Estimates, from a fitted model

Table. ML-estimated E_g [eV].
ZnCa₂S₂Cl₂: 3.67
BaK₂Se₂O₈: 5.03
Gd₁.₆V₂.₄GaSbS₉: 1.16
Mg₀.₁Zn₀.₉Ga₂O₄: 4.55
NbHgAgSe₄: 1.28
Fe₀.₂₅In₀.₇₅: 0.08
Pb₃Sr₄O₁₀: 1.80
In₅Mg₄CsSe₁₂: 2.20